# Approximate values from a learned model for materials that may not exist (not calculations)

compound	symmetry	theory	ρ(300 K) [μΩ·cm]
hexagonal Au2YSb	P63/mmc	ML-r²SCAN	49